Estimated by a model fitted to DFT

Nb (Im-3m), Bi(Nb) diffusing via V(Nb), bcc by surrogate r2SCAN -> rate-limiting migration barrier 1.14 eV
zinc-blende GaSb, Sn(i)^+1 by ML-estimated r2SCAN -> migration enthalpy 1 eV
rutile TiO2, Br atom at an interstitial site in the +3 charge state by ML-predicted r2SCAN -> migration barrier 1.21 eV
wurtzite GaN, Nb on interstitial sites carrying total charge +2 by ML-predicted r2SCAN -> migration barrier 1.51 eV
θ-Al2O3, vacancy-assisted Sb on Al sites (with V_Al) with charge -1 by surrogate HSE06 -> energy barrier for diffusion (excluding formation) 3.09 eV
C (Fd-3m), diffusing Mn interstitials [+3], diamond-cubic by ML-estimated HSE06 -> long-range migration barrier 2.4 eV
orthorhombic Si2N2O, diffusing Pd interstitials in the +2 charge state by estimated r2SCAN -> migration enthalpy 0.56 eV
Si (Fd-3m), Ag hopping via vacancies, diamond-cubic, on Si's site, paired with a vacancy of Si, charge +1 by ML-predicted HSE06 -> activation energy for migration 1.37 eV
rutile GeO2, interstitial B carrying total charge +3 by ML-estimated r2SCAN -> activation energy for migration 1.04 eV
BeO, interstitial Fe atoms, q = +1, wurtzite by ML-HSE06 -> activation energy for migration 0.85 eV
Ga2O3 (C2/m), mobile interstitial Sn [0], β-phase by surrogate r2SCAN -> migration barrier 0.58 eV
CoSi2, O_Co–V_Co complex, fluorite-type by surrogate r2SCAN -> migration barrier 2.88 eV
WSe2 (P63/mmc), interstitial Pt atom with charge +2, bulk 2H by surrogate r2SCAN -> migration enthalpy 1.32 eV
GaAs (F-43m), migration of interstitial C, zinc-blende, charge -2 by ML-estimated r2SCAN -> kinetic barrier to long-range diffusion 1.02 eV
cuprite Cu2O, mobile interstitial B with charge -1 by surrogate r2SCAN -> diffusion barrier 1.22 eV
ZnS (F-43m), Br migration by the interstitial mechanism, zinc-blende, charge -1 by ML-estimated r2SCAN -> rate-limiting migration barrier 0.66 eV
InP, Se on the P site paired with a P vacancy in charge state +1, zinc-blende by ML-predicted r2SCAN -> rate-limiting migration barrier 2.24 eV
InGaAs2 (P-4m2), migration of interstitial Mo, ordered zinc-blende, charge +1 by ML-predicted r2SCAN -> hopping barrier for long-range diffusion 0.66 eV
GaP (F-43m), interstitial antimony diffusion, zinc-blende, charge +1 by ML-estimated r2SCAN -> energy barrier for diffusion (excluding formation) 0.89 eV
ZrO2, Ga_Zr–V_Zr complex carrying total charge -5, tetragonal by ML-predicted r2SCAN -> migration enthalpy 2.56 eV
4H-SiC, Ru_i carrying total charge +3 by surrogate HSE06 -> migration barrier 3.13 eV
SrTiO3 (I4/mcm), interstitial Ni diffusion, tetragonal, charge +2 by surrogate r2SCAN -> diffusion barrier 1.94 eV
ZnSe (F-43m), Si_Zn–V_Zn pair, q = 0, zinc-blende by ML-r2SCAN -> migration barrier 1.95 eV
germanium, W(Ge) diffusing via V(Ge) in the +1 charge state by surrogate r2SCAN -> long-range migration barrier 1.44 eV